Output of a DFT surrogate for materials that may not exist.

| compound | space group | system | functional | remark | transition level above valence band (0/-1) [eV] |
|---|---|---|---|---|---|
| Mg₂Zn₃SeS₄ | I4̄m2 | ruthenium-for-magnesium substitution (RuMg) | ML-r2SCAN with HSE06 band edges | further charges may be stable | 2.8 |